Estimates for ideal, clean interfaces

ML-estimated r2SCAN+rVV10 run on Fm3̄m DyH₂(111)/P6₃/mmc YCuO₂(112̄0) interface (remark: this method failed a lab check: work of separation) finished: work of separation = 1.43 J/m²
ML-estimated r2SCAN+rVV10 run on Pnma La₂TiO₅(001)/Fm3̄m CaF₂(110) interface finished: work of separation = 1.53 J/m²
ML-estimated r2SCAN+rVV10 run on Im3̄m Cr(100)/P6/mmm YSi₂(112̄0) interface finished: work of separation = 2.39 J/m²
ML-estimated r2SCAN+rVV10 run on P63/mmc Ti(0001) on Pnma BaCO3(100) (remark: this method failed a lab check: work of separation) finished: work of separation = 1.43 J/m²
ML-estimated r2SCAN+rVV10 run on Im3̄m Nb(100)/P4̄2₁m BaS₃(001) interface (remark: this method failed a lab check: work of separation) finished: work of separation = 3.94 J/m²
ML-estimated r2SCAN+rVV10 run on Fd-3m ZrW2(110) on C2/c Ta6S(10-1) finished: work of separation = 5.54 J/m²
ML-estimated r2SCAN+rVV10 run on Sb(0001) on PbWO4(101) (scheelite structure) (remark: this method failed a lab check: a work of adhesion's change between two substrates) finished: work of separation = 0.24 J/m²
ML-estimated r2SCAN+rVV10 run on Fm3̄m Ni(100)/Fm3̄m Rb₂O(111) interface (remark: this method failed a lab check: work of separation) finished: work of separation = 0.62 J/m²